Surrogate-model predictions

We ran surrogate DFT-HSE06 on the lutetium-nickel pair (Lu_Al–Niᵢ) in α-Al₂O₃ (remark: shallow levels aren't counted) and found that its transition level above valence band (+1/0) is 4.33 eV.
When Cl migration by the vacancy mechanism in SiC (space group P63mc) (4H, on C's site, paired with a vacancy of C, charge +1) is calculated with ML-DFT-r2SCAN, the migration barrier is 4 eV.
When the niobium-titanium pair (Nb_Hf–Ti_Hf) in baddeleyite-type HfO₂ is calculated with estimated DFT-HSE06, the binding energy (positive if they attract) (Nb_Hf(+1) + Ti_Hf(-1) → Nb_Hf–Ti_Hf(0)) is 0.34 eV.